Machine-learning estimates, not calculations

Calculations on ZrTe5 (010) (Cmcm) with a Ni3Sn4 (20-1) (C2/m) overlayer with ML-predicted r2SCAN+rVV10 yield a separation work of 0.75 J/m2. Calculations on CdUO4 (010) (Cmmm) with a LiCl (100) (Fm-3m) overlayer with ML-predicted r2SCAN+rVV10 yield a separation work of 0.45 J/m2.